Q: What does ML-r2SCAN+rVV10 give for Na3Ba2YbBi3 (Amm2)?
A: The absorption cross section per particle volume (C_abs/V) for a small sphere immersed in water, 400 to 700 nm is 7.68 μm²/μm³.

Q: What does ML-r2SCAN meta-GGA give for CaSc4Zn4Pd3Pt2 (I-4m2)?
A: The absorption cross section per particle volume (C_abs/V) for a small sphere immersed in water, 400 to 700 nm is 22.6 μm²/μm³.

Task: estimate the ML-r2SCAN meta-GGA result for YNi5Al7 (Imm2).
Answer: absorption cross section per particle volume (C_abs/V) for a small sphere immersed in water, 400 to 700 nm 15.5 μm²/μm³

Q: What does ML-r2SCAN meta-GGA give for HfScSi4Ge2 (Amm2)?
A: The absorption cross section per particle volume (C_abs/V) for a small sphere immersed in water, 400 to 700 nm is 10.0 μm²/μm³.